Predictions of a model fitted to DFT for materials that may not exist

Formula  Space group  Case  Functional  Remark  Result
TaN/AlAs(110) contact  -  -  ML-r2SCAN  -  interface energy -0.48 J/m²
In16Ge18S66 glass  -  -  ML-r2SCAN+rVV10  a learned potential made the glass  density 3.38 g/cm³
Si0.79La0.21O1.175N0.48 glass  -  -  ML-r2SCAN  a learned potential made the glass  formation energy -2.49 eV/atom
K2TeS4  C2/m  (110) surface  ML-r2SCAN+rVV10  -  surface energy 0.28 J/m2
Ba12Be2ZrAs8Te4  #3  (100)-oriented surface  an ML model of the study of adsorption in HSE06+D4 (starting from r2SCAN+rVV10's structures)  -  adsorption energy of S by HSE06+D4 -1.39 eV
BiScO3  #12  Au dopant on an O site (Au_O)  ML-DD-RSH-CAM  further charges may be stable  transition level above valence band (+1/0) 2.56 eV
amorphous P0.6Sc0.4O2.1 on 4H-SiC  -  -  ML-r2SCAN with hybrid band edges  a learned potential made the glass; this method failed a lab check  electron barrier 3.09 eV
YFe4P2  #136  -  ML-r2SCAN  -  mean linear thermal expansion at 300 K 11.7 ppm/K
SmIn11N12  #36  (010)-oriented surface  ML-r2SCAN+rVV10  -  surface energy 1.58 J/m2
Ra2MgB6O12  #148  -  ML-r2SCAN  without LO-TO splitting  highest zone-center phonon frequency 1523 cm-1
TiCuAl4  #139  -  ML-r2SCAN  -  phonon-limited resistivity at 300 K 14.3 μΩ cm
Rb3Al3Si20  #223  -  ML-r2SCAN  -  electronic permittivity 13.5
68.1Ta2O5·31.9GeO2 glass  -  -  ML-r2SCAN+rVV10  a learned potential made the glass  Young's modulus 87 GPa
P63/mmc MnAs(10-10) on Cmcm Ta3N5(110)  -  -  ML-r2SCAN+rVV10  this method failed a lab check  work of separation 1.00 J/m²
MnNi5Rh4  #12  -  ML-r2SCAN  -  formation energy -0.05 eV/atom
ZrPdB  Pmmm  -  ML-r2SCAN  -  bulk modulus 195 GPa
amorphous Ge13Sn8Se79  -  -  ML-r2SCAN+rVV10  a learned potential made the glass  density 4.38 g/cm³
amorphous La53B26Ti21 oxide  -  -  ML-r2SCAN with HSE06's shift  a learned potential made the glass; this method failed a lab check  predicted Tauc gap 4.68 eV
LaxBi1−xInO3 (x = 0.5)/KTaxNb1−xO3 (x = 0.75) heterojunction on a (001) SrZr0.5Hf0.5O3 substrate  -  -  an ML model of a dielectric-dependent hybrid with spin–orbit coupling  this method failed a lab check  electron barrier from the first layer into the second -1.21 eV
Ti2Fe3Sn3Ge3Pt6  #139  (104)-oriented surface  ML-r2SCAN  -  surface energy 1.32 J/m2
β-AlGaO3/β-Al0.75In0.5Ga0.75O3 on β-In0.5Ga1.5O3(010)  -  -  an ML model of a dielectric-dependent hybrid with spin–orbit coupling  this method failed a lab check  hole barrier from the first layer into the second 0.02 eV
Y5Pd4Cu  #123  -  ML-r2SCAN  -  shear modulus 34.1 GPa
Ta3Ir on top of a-ZrO2  -  -  ML-r2SCAN  a learned potential made the glass  unrelaxed work of separation 3.69 J/m²
amorphous Nb32As24Se32Te12  -  -  ML-r2SCAN+rVV10  a learned potential made the glass  formation energy -0.47 eV/atom